compound  symmetry  case  method  remark  result
amorphous P0.8Ba0.2O2.2 on GaN  -  -  ML-r2SCAN with hybrid band edges  a learned potential made the glass; this method failed a lab check  electron barrier 4.30 eV
LiCu2TaTe4  P-42m  -  ML-r2SCAN+rVV10  -  estimated band gap 1.32 eV
NiFe2O4(011) [spinel (111)] on MoAs2(010) [Pnnm]  -  -  ML-r2SCAN+rVV10 with HSE06 band edges  -  valence offset (film less substrate) -1.04 eV
Si0.56Sr0.28Ba0.16O0.68N0.58 glass  -  -  ML-r2SCAN with HSE06's shift  a learned potential made the glass; this method failed a lab check  estimated Tauc gap 4.14 eV
SrMgP3O2N5  P2_1/c  point defect Tb_Sr  ML-HSE06 hybrid DFT  further charges may be stable; 4f levels left out  transition level above valence band (+1/0) 4.49 eV
TaGaAs  C2/m  (20-1) surface  ML-r2SCAN meta-GGA  -  work function 4.61 eV
HfZnInSiAs3  Cmm2  -  ML-PBEsol with spin–orbit coupling  -  phonon-limited resistivity at 300 K 44.5 μΩ cm
Y5SiSb4  I4/m  -  ML-r2SCAN meta-GGA  -  formation energy -1.20 eV/atom
Zr2Ge5  P4/mbm  neutral point defect V_Zr, Zr-rich  ML-r2SCAN meta-GGA  -  formation energy 2.78 eV
MgSnSe  R-3m  -  ML-r2SCAN+rVV10  -  formation energy -0.80 eV/atom
C3H4N4O  Cmce  -  ML-r2SCAN+U  without LO-TO splitting  highest zone-center phonon frequency 3535 cm-1
TaPtSe5 homobilayer  -  -  ML-r2SCAN+rVV10  this method failed a lab check  work of separation 0.352 J/m²
Xe(110)/Ba2CaWO6(112)  -  -  ML-r2SCAN+rVV10  this method failed a lab check  work of separation 0.21 J/m²
BaLaAgS3  Pnma  point defect Cl_S  ML-DD-RSH-CAM  further charges may be stable  transition level above valence band (+1/0) 2.87 eV
CsAsO3  P4mm  -  ML-r2SCAN+rVV10  -  estimated band gap 2.60 eV
ZnSiO3(100) on Ca2ZnN2(001)  -  -  ML-r2SCAN+rVV10 with HSE06 band edges  -  valence offset (film less substrate) -3.73 eV